Estimates for ideal, clean interfaces

crystal & method & remark & interfacial work of separation [J m-2] \\
\hline
tetragonal TiSb2 (101)/MoSi2-type TaNi2 (001) & ML-r2SCAN+rVV10 & - & 3.07 \\
TaN (10-11) [P-6m2]/trigonal Ge2Sb2Te5 (0001) & ML-r2SCAN+rVV10 & this method failed a lab check: work of separation & 2.18 \\